Machine-learning estimates, not calculations

tetragonal NbPd3(001) on orthorhombic Ni2Ge(001) by surrogate r2SCAN+rVV10 → W_sep 4.24 J/m2
Pbam Ru5Si3(110) on Im-3m W(110) by surrogate r2SCAN+rVV10 → W_sep 5.13 J/m2